Estimates, from a fitted model

Columns: ML-estimated volume per atom [Å³]; ML-estimated highest optical phonon frequency [cm-1]; ML-estimated modulus of rigidity [GPa]
Ba2.8Dy1.2Bi3: 38, 144, 19
MgSrNF: 15.1, 554, 48
Ga3Na9P8O29: 12.7, 1210, 24
LaCdSO: 20, 451, 35
LiCdN3O6: 12.2, 1502, 15
AgTlTeS3: 26, 352, 11
H8MoF4Ge2: 10.6, 2208, 9
Mo3CeRb2O12: 17.3, 950, 18
Tb2Ti3P4: 17.5, 382, 74
SmN2: 13.0, 1184, 80
Ce3NdCo3B2Pt10: 16.4, 449, 59
VK2HO4: 15.2, 1783, 13
Mg3PH3Se2O11 (space group P-1): 11.0, 1954, 36
Na4Mo3C0.75V2.25Se4N3O10: 17.8, 1347, 16
Bi5NiSmO10: 15.1, 666, 39
Cs2AgBi0.9Sb0.1Br6: 36, 181, 9